Surrogate-model predictions

Compound & Symmetry & System & Theory & Remark & Result \\
\hline
ZB gallium(III) arsenide & - & C substituting for As next to Ti substituting for Ga & estimated HSE06 hybrid DFT & shallow levels aren't counted & (0/-) level's depth below the conduction band minimum 0.37 eV \\
4H-SiC & P63mc & Be on Si's site next to Zn on C's site & estimated HSE06 hybrid DFT & shallow levels aren't counted & (2-/3-) level's depth below the conduction band minimum 0.4 eV \\
o-hafnium dioxide & Pca2$_{1}$ & interstitial Li next to interstitial Li & ML-HSE06 hybrid DFT & shallow levels aren't counted & (0/2-) level's depth below the conduction band minimum 0.43 eV \\
wurtzite gallium(III) nitride & P6$_{3}$mc & Re substituting for Ga next to interstitial Cu & surrogate HSE06 hybrid DFT & shallow levels aren't counted & (2+/+) level's depth below the conduction band minimum 1.26 eV \\
cubic boron nitride & - & S substituting for N next to interstitial Cr & surrogate HSE06 hybrid DFT & shallow levels aren't counted & (3+/2+) level's depth below the conduction band minimum 4.34 eV \\
wurtzite zinc(II) oxide & - & Sc substituting for Zn next to interstitial Cr & ML-predicted HSE06 hybrid DFT & shallow levels aren't counted & (3+/2+) level's depth below the conduction band minimum 1.63 eV \\
theta-aluminium oxide & - & Ba substituting for Al next to a vacancy on the Al sublattice & surrogate HSE06 hybrid DFT & shallow levels aren't counted & (-/2-) level's depth below the conduction band minimum 4.26 eV \\
hexagonal La2O3 & P-3m1 & Sr on La's site next to interstitial Na & ML-HSE06 hybrid DFT & shallow levels aren't counted & (0/2-) level's depth below the conduction band minimum 0.07 eV \\